Rough figures, taken from calculations and perturbed at random.

The predicted ΔE$_{seg}$ (bulk reference) for sample 3 of silicon contacted by amorphous Hf$_{0.50}$Si$_{0.50}$ with the Si atom at site 4 of plane 2 (adjacent to 2 Hf and 4 Si) replaced by In, using approximate r2SCAN (VASP, relaxed), is about -1.7 eV.
For an InAlAs (In content 25%)/InAlP (In content 75%) heterostructure, pseudomorphic on InP(110), the approximate HSE06+SOC valence band offset of In$_{0.25}$Al$_{0.75}$As with respect to In$_{0.75}$Al$_{0.25}$P is about 0.2 eV.
Q: What is the approximate r2SCAN+rVV10 with HSE06 band edges n-type Schottky barrier height for Ni$_3$Se$_2$(10$\bar{1}$1)/Zn$_2$SnO$_4$(001) [spinel (100)] (remark: this method failed a lab check: a barrier's change between two metals on one substrate)? A: about 0.66 eV.
Approximate r2SCAN+rVV10 with HSE06 band edges predicts the n-type Schottky barrier height for the interface between CuPd(110) and KCl(110) to be about 3.1 eV.
For a system consisting of Ar diffusing interstitially in ordered ferroelectric HfZrO$_4$ (Pc, monoclinic, neutral charge state) (remark: r2SCAN's barrier changed by -0.35 eV from the smaller supercell to the larger, so it may not be converged in the cell's size), the approximate hybrid DFT (HSE06) migration barrier E$_m$ in the [0 0 1] direction is about 1.50 eV.
We consider the Sb$_2$Se$_3$(100)/YPtSb(110) heterointerface, for which the approximate r2SCAN+rVV10 with HSE06 band edges valence band offset of Sb$_2$Se$_3$ with respect to YPtSb is about -1.3 eV.
The short answer is that the approximate LDA (Quantum ESPRESSO, on a learned potential's structure) average segregation energy per defect for the copper Σ11(113) boundary hosting oxygen in interstitial void no. 1 is -0.93 eV.
The free energy of solute segregation to grain boundaries obtained with approximate DFT (r2SCAN) for Pd alloyed with Ru (T = 800 K) is about -0.50 eV.
In approximate hybrid DFT (HSE06), the energy to transfer the dopant from the Al$_{0.5}$Ga$_{0.5}$As interior to the interface associated with H as an interstitial at the interface of Al0.5Ga0.5As on GaAs(001) (1.56×10¹⁴ per cm²) is 0.02 eV.
Approximate r2SCAN with HSE06 band edges p-type Schottky barrier height for the interface between Hf$_5$Si$_3$ and GaAs(001) (remark: this method failed its lab check): about 0.20 eV.
Based on approximate hybrid DFT (HSE06), the complex binding energy for La$_{\mathrm{Sr}}^{+}$ + Nb$_{\mathrm{Ti}}^{+}$ ⇌ (La$_{\mathrm{Sr}}$-Nb$_{\mathrm{Ti}}$)$^{2+}$ (positive = bound) for La substituting for Sr complexed with Nb substituting for Ti in tetragonal SrTiO$_3$ (I4/mcm, tetragonal) (remark: sensitive to the host's soft mode; the perfect host can distort, which the reference lacks) is estimated at -0.3 eV.
Applied to a bilayer with HfSe$_3$ on top of PtTe$_2$ (remark: unreliable, as it has next to no gap), approximate r2SCAN+rVV10 with HSE06 band edges gives the conduction band offset of HfSe$_3$ with respect to PtTe$_2$ as -0.2 eV.
Using approximate r2SCAN+rVV10, we find that the ideal work of separation (W$_{sep}$) for the Pd$_4$S(100)/NbAu$_2$(11$\bar{2}$0) interface is 3.7 J m⁻².
Approximate DFT (r2SCAN) | S substituting for O complexed with Zr substituting for Si in α-quartz SiO$_2$ | complex binding energy for S$_{\mathrm{O}}^{0}$ + Zr$_{\mathrm{Si}}^{0}$ ⇌ (S$_{\mathrm{O}}$-Zr$_{\mathrm{Si}}$)$^{0}$ (positive = bound) | about 0.29 eV
Using approximate DFT (r2SCAN), we find that the change in the band discontinuities ΔE$_v$ and ΔE$_c$ (In$_{0.5}$Al$_{0.5}$As minus In$_{0.5}$Ga$_{0.5}$As) for Fe in place of Al, Ga or In at the interface of In0.5Al0.5As on In0.5Ga0.5As(001) (1.44×10¹⁴ per cm²) is -0.03 eV.
The entry for Al on Zr's site next to Ge on Zr's site in monoclinic ZrO2 (P21/c) records the approximate hybrid DFT (HSE06) complex binding energy for Fermi level at the conduction band minimum (positive = bound) as -0.2 eV.
